ML-DFT (r2SCAN) gives the (10-10) TiCrC surface (space group P-62m) a tensile surface stress averaged over directions of 1.83 N/m.
ML-r2SCAN+rVV10 and r2SCAN gives Cd3O2S (space group Cc) a largest harvesting figure of 9.33 GPa.
ML-DFT (r2SCAN) gives TiTaWNb (space group P-4m2) a least unscreened plasma energy over polarisations of 5.04 eV.
ML-r2SCAN shifted to the HSE06 gap predicts that SrLaCuO₂(BO₃) (space group P4bm) has a refractive index at 589 nm (along c) of 1.89.
ML-DFT (r2SCAN) gives TlHg2Sb36Te4Au8 (space group Pmm2) a resistivity times mean free path of 32.7 ×10⁻¹⁶ Ω m².
ML-r2SCAN shifted to the HSE06 gap gives SrCdAs2O7 (space group P-1) an efficiency of an ideal solar cell 0.5 μm thick by direct absorption of 0.0 %.
ML-DFT (r2SCAN) predicts that PdSc₃Cu₄ (space group I4/mmm) has a width of hyperbolic range of 0.000 eV.
ML-DFT (r2SCAN) gives V₂MgMo (space group Pmmm) a unscreened plasma energy of free electrons of 3.54 eV.